ML-DFT (r2SCAN) gives Ca6TiSe8 (Fm-3m, cubic) a linear pressure coefficient of Eg of -25 meV/GPa. ML-DFT (r2SCAN) gives BaCrHfO6 (P21/m) a linear pressure coefficient of Eg of -15 meV/GPa.